At the ML-r2SCAN+rVV10 level, K$_{2}$CuAlSb$_{2}$ (Ibam) shows an atomization energy per atom of 3.0 eV atom⁻¹.
At the ML-r²SCAN level, CrNb$_{12}$O$_{8}$ (P2$_{1}$3) shows an atomization energy per atom of 6.6 eV atom⁻¹.
According to ML-r²SCAN, La$_{6}$Co$_{3}$In (P2$_{1}$/m) has an atomization energy per atom of 4.1 eV atom⁻¹.
According to ML-r²SCAN, Na$_{4}$Fe$_{4}$GeAs$_{3}$ (P4mm) has an atomization energy per atom of 3.3 eV atom⁻¹.
According to ML-r2SCAN+rVV10, Cd$_{4}$Sc$_{5}$In$_{3}$Te$_{16}$ (P1) has an atomization energy per atom of 3.5 eV atom⁻¹.
At the ML-r²SCAN level, Zr$_{4}$ZnSb (Cmmm) shows an atomization energy per atom of 4.9 eV atom⁻¹.
According to ML-r²SCAN, BeIn$_{2}$SiN$_{4}$ (Cmc2$_{1}$) has an atomization energy per atom of 4.7 eV atom⁻¹.
According to ML-r²SCAN, NaCAsTe (Pca2$_{1}$) has an atomization energy per atom of 3.5 eV atom⁻¹.
According to ML-r²SCAN, Sc$_{2}$ZrRh (P4/mmm) has an atomization energy per atom of 5.3 eV atom⁻¹.
At the ML-r²SCAN level, VZn2Ga (I4/mmm) shows an atomization energy per atom of 2.8 eV atom⁻¹.
At the ML-r²SCAN level, Fe$_{7}$Al (R$\bar{3}$m) shows an atomization energy per atom of 4.6 eV atom⁻¹.
According to ML-r²SCAN, LaCaPd5In2 (P4/mmm) has an atomization energy per atom of 4.2 eV atom⁻¹.
According to ML-r²SCAN, Ca$_{4}$ZrZn$_{2}$Sn$_{2}$O$_{12}$ (P1) has an atomization energy per atom of 5.4 eV atom⁻¹.
According to ML-r2SCAN+rVV10, SiMoF$_{8}$ (P$\bar{1}$) has an atomization energy per atom of 4.8 eV atom⁻¹.
At the ML-r²SCAN level, Zn$_{3}$In$_{2}$Ga$_{2}$SiAgPd$_{3}$ (Cm) shows an atomization energy per atom of 3.1 eV atom⁻¹.
According to ML-r2SCAN+rVV10, C$_{22}$F$_{46}$N$_{6}$S$_{2}$ (I4$_{1}$/amd) has an atomization energy per atom of 4.6 eV atom⁻¹.
According to ML-r²SCAN, NiPt$_{3}$Al (P4mm) has an atomization energy per atom of 5.7 eV atom⁻¹.
At the ML-r²SCAN level, Fe$_{2}$Bi (I4/mmm) shows an atomization energy per atom of 3.6 eV atom⁻¹.
According to ML-r2SCAN+rVV10, Ca$_{2}$LaScSe$_{4}$ (P3m1) has an atomization energy per atom of 5.1 eV atom⁻¹.
At the ML-r²SCAN level, Be$_{3}$In$_{2}$Ge$_{6}$O$_{18}$ (P6/mcc) shows an atomization energy per atom of 5.1 eV atom⁻¹.
According to ML-r²SCAN, AlGeSe (R$\bar{3}$m) has an atomization energy per atom of 3.9 eV atom⁻¹.
At the ML-r²SCAN level, Si$_{3}$Te$_{4}$IrPd$_{3}$ (C2/m) shows an atomization energy per atom of 4.2 eV atom⁻¹.
According to ML-r²SCAN, BaGe$_{3}$Ga (I4mm) has an atomization energy per atom of 3.7 eV atom⁻¹.
According to ML-r2SCAN+rVV10, SiSeS$_{4}$ (C222$_{1}$) has an atomization energy per atom of 3.6 eV atom⁻¹.